Estimates for ideal, clean interfaces

When P-3m1 Nd2O2S(0001) on Fm-3m CaS(100) is calculated with ML-estimated r2SCAN+rVV10, the work per unit area to separate the interface into two free surfaces is 0.58 J m⁻².
We ran ML-estimated r2SCAN+rVV10 on a tetragonal PdHg (110)/orthorhombic Y3Ge5 (001) junction and found that its work per unit area to separate the interface into two free surfaces is 1.94 J m⁻².
We ran ML-estimated r2SCAN+rVV10 on a hexagonal Pt2Si3 (0001)/cubic yttrium phosphide (100) junction and found that its work per unit area to separate the interface into two free surfaces is 1.78 J m⁻².
We ran ML-estimated r2SCAN+rVV10 on a cubic YbIn (110)/monoclinic Ta6S (10-1) junction and found that its work per unit area to separate the interface into two free surfaces is 2.48 J m⁻².
When a cubic gold (111)/monoclinic Bi2Se3O10 (100) junction is calculated with ML-estimated r2SCAN+rVV10 (remark: this method failed a lab check: work of separation), the work per unit area to separate the interface into two free surfaces is 0.38 J m⁻².
When a cubic LaRu2 (111)/hexagonal La10Si8O3 (10-10) junction is calculated with ML-estimated r2SCAN+rVV10, the work per unit area to separate the interface into two free surfaces is 2.31 J m⁻².
When Fd-3m HfMo2(111) on P63/mmc Ho(10-10) is calculated with ML-estimated r2SCAN+rVV10, the work per unit area to separate the interface into two free surfaces is 3.75 J m⁻².
We ran ML-estimated r2SCAN+rVV10 on a monoclinic tantalum diantimonide (20-1)/hexagonal LaCu2 (0001) junction and found that its work per unit area to separate the interface into two free surfaces is 2.09 J m⁻².
When a hexagonal tungsten carbide (10-10)/cubic Bi12GeO20 (110) junction is calculated with ML-estimated r2SCAN+rVV10 (remark: this method failed a lab check: work of separation), the work per unit area to separate the interface into two free surfaces is 0.55 J m⁻².
When a cubic trivanadium silicide (110)/monoclinic tricalcium tungstate (10-1) junction is calculated with ML-estimated r2SCAN+rVV10 (remark: this method failed a lab check: work of separation), the work per unit area to separate the interface into two free surfaces is 2.56 J m⁻².
We ran ML-estimated r2SCAN+rVV10 on a monoclinic Nb2Se (001)/orthorhombic copper germanium telluride (010) junction and found that its work per unit area to separate the interface into two free surfaces is 0.65 J m⁻².
We ran ML-estimated r2SCAN+rVV10 on a cubic PrMg (100)/tetragonal titanium diantimonide (101) junction and found that its work per unit area to separate the interface into two free surfaces is 2.35 J m⁻².
When a cubic scandium dodecaboride (110)/tetragonal zinc diphosphide (001) junction is calculated with ML-estimated r2SCAN+rVV10 (remark: this method failed a lab check: work of separation), the work per unit area to separate the interface into two free surfaces is 1.93 J m⁻².
We ran ML-estimated r2SCAN+rVV10 on a cubic niobium monoxide (100)/orthorhombic Sr3As4 (110) junction (remark: this method failed a lab check: work of separation) and found that its work per unit area to separate the interface into two free surfaces is 1.89 J m⁻².
We ran ML-estimated r2SCAN+rVV10 on P-3m1 ZrS2(0001) on P63/m Sr3GaN3(0001) and found that its work per unit area to separate the interface into two free surfaces is 0.57 J m⁻².
When a rhombohedral PdCoO2 (01-15)/cubic Pd3Sn (100) junction is calculated with ML-estimated r2SCAN+rVV10, the work per unit area to separate the interface into two free surfaces is 2.63 J m⁻².